Values estimated by a neural network (not first-principles results)

Calculations on CoHf5 (P4/mmm, no. 123) with ML-DFT-r2SCAN yield an interband part of Im ε(ω) at a photon energy of 0.5 eV of 69.

Calculations on MnInZrS3 (Cmcm) with ML-DFT-r2SCAN yield an elastic modulus c33 of 100 GPa.

With ML-r2SCAN+U, we obtain for Fr3CeV2O8 (P-3m1, no. 164) an in-plane electron effective mass m*_ab of 2.25 m_0.

With ML-DFT-r2SCAN, we obtain for TaNdO4 (P-1, no. 2) a phonon contribution to the Helmholtz free energy (T = 298 K) of 36 meV/atom.

Calculations on non-crystalline Zr16.8Ge9.5Ca8.4B1.8O63.6 with ML-r2SCAN with HSE06's shift (remark: a learned potential made the glass; this method failed a lab check) yield a refractive index at a wavelength of 633 nm of 1.942.

With ML-DFT-r2SCAN, we obtain for AuMgScHf (P4mm, no. 99) a worst-axis resistivity scaling figure of merit ρ_0 × λ of 20.6 ×10⁻¹⁶ Ω m².

Calculations on C12H18MoN6O3 (R-3, no. 148) with ML-r2SCAN+rVV10 shifted to the HSE06 gap yield a RI at 589 nm of 1.78.

With ML-r2SCAN+rVV10, we obtain for Cu2PSe3 (P21/c) (at 300 K) a κ_L along c of 0.90 W/mK.